Surrogate-model predictions

1. P4/mmm CuAu(110) deposited on Fm-3m Cu(111): estimated r2SCAN+rVV10 work of separation 3 J/m²
2. P63/mmc Hf(0001) deposited on P63mc BeO(10-10): estimated r2SCAN+rVV10 (remark: this method failed a lab check: work of separation) work of separation 1.5 J/m²
3. P63/mmc PdTe(10-10) deposited on R3m CsGeI3(11-20): estimated r2SCAN+rVV10 (remark: this method failed a lab check: work of separation) work of separation 0.3 J/m²
4. Pm-3m HoTl(100) on Pm-3m KZnF3(100): estimated r2SCAN+rVV10 (remark: this method failed a lab check: work of separation) work of separation 3.1 J/m²